Properties predicted by machine learning for real and hypothetical materials (not simulated directly).

Calculations on the tetragonal BiOI (001)/orthorhombic YCuS2 (100) interface with ML-r2SCAN+rVV10 yield a shortest distance across the interface of 3.4 Å.